At the ML-DFT-r2SCAN level, rhombohedral Zn12LaCa2Ge9 (space group R-3) shows an E_form of -0.2 eV per atom. At the ML-HSE06+D3 level, Na2LiGaAgSe3 (space group Ibam) shows an E_form of -0.9 eV per atom. At the ML-r2SCAN+rVV10 level, orthorhombic OsAg6ThCl16 (space group Pmm2) shows an E_form of -1.0 eV per atom. According to ML-DFT-r2SCAN, rhombohedral Y8CAs3S3 (space group R-3m) has an E_form of -1.7 eV per atom.